NaHg3BiPbSe2Cl8 (space group C2/c)
functional: ML-r²SCAN with spin–orbit coupling
spin-splitting parameter α of the conduction band: 0.0000 eV Å

TlPHS3 (space group C2/m)
functional: ML-r²SCAN with spin–orbit coupling
spin-splitting parameter α of the conduction band: 0.0000 eV Å

SbPaO4 (space group P2_1/m)
functional: ML-r²SCAN with spin–orbit coupling
spin-splitting parameter α of the conduction band: 0.0000 eV Å

LaTiF7 (space group P2_1/c)
functional: ML-r²SCAN with spin–orbit coupling
spin-splitting parameter α of the conduction band: 0.0000 eV Å

BaAs2O4 (space group P21/c)
functional: ML-r²SCAN with spin–orbit coupling
spin-splitting parameter α of the conduction band: 0.0000 eV Å

C14H14Ga (space group P312)
functional: ML-r²SCAN with spin–orbit coupling
spin-splitting parameter α of the conduction band: 0.0614 eV Å

TlLi3S2 (space group Pc)
functional: ML-r²SCAN with spin–orbit coupling
spin-splitting parameter α of the conduction band: 0.3466 eV Å

Fr2RbInF6 (space group Fm-3m)
functional: ML-r²SCAN with spin–orbit coupling
spin-splitting parameter α of the conduction band: 0.0000 eV Å

CdZr4(TaO4)6 (space group R-3)
functional: ML-r²SCAN with spin–orbit coupling
spin-splitting parameter α of the conduction band: 0.0000 eV Å

LaY2In11N14 (space group P3_221)
functional: ML-r²SCAN with spin–orbit coupling
spin-splitting parameter α of the conduction band: 0.0884 eV Å

In2Sn3H16C9O9 (space group P-1)
functional: ML-r²SCAN with spin–orbit coupling
spin-splitting parameter α of the conduction band: 0.0000 eV Å

GeSiB5 (space group C2/m)
functional: ML-r²SCAN with spin–orbit coupling
spin-splitting parameter α of the conduction band: 0.0000 eV Å

Na2IrCuI6 (space group P-3m1)
functional: ML-r²SCAN with spin–orbit coupling
spin-splitting parameter α of the conduction band: 0.0000 eV Å

CaSn(H2PO2)6 (space group R-3)
functional: ML-r²SCAN with spin–orbit coupling
spin-splitting parameter α of the conduction band: 0.0000 eV Å

C20H16F2O4S2 (space group P-1)
functional: ML-r²SCAN with spin–orbit coupling
spin-splitting parameter α of the conduction band: 0.0000 eV Å

RbNa2Mg2F7 (space group I4/mmm)
functional: ML-r²SCAN with spin–orbit coupling
spin-splitting parameter α of the conduction band: 0.0000 eV Å

Na2PoI6 (space group Fm-3m)
functional: ML-r²SCAN with spin–orbit coupling
spin-splitting parameter α of the conduction band: 0.0000 eV Å

NiZn2(VO4)2 (space group P21/c)
functional: ML-r²SCAN with spin–orbit coupling
spin-splitting parameter α of the conduction band: 0.0000 eV Å

Cu2CdSiSeS3 (space group Cm)
functional: ML-r²SCAN with spin–orbit coupling
spin-splitting parameter α of the conduction band: 0.0888 eV Å

Tl2GeO2F4 (space group C2/m)
functional: ML-r²SCAN with spin–orbit coupling
spin-splitting parameter α of the conduction band: 0.0000 eV Å

BaAgTlSe3 (space group C2/m)
functional: ML-r²SCAN with spin–orbit coupling
spin-splitting parameter α of the conduction band: 0.0000 eV Å

CsBa3NbO6 (space group R-3c)
functional: ML-r²SCAN with spin–orbit coupling
spin-splitting parameter α of the conduction band: 0.0000 eV Å

NaRaSb (space group P6_3/mmc)
functional: ML-r²SCAN with spin–orbit coupling
spin-splitting parameter α of the conduction band: 0.0000 eV Å

ordered K0.2Cs0.8Cl (space group C2/m)
functional: ML-r²SCAN with spin–orbit coupling
spin-splitting parameter α of the conduction band: 0.0000 eV Å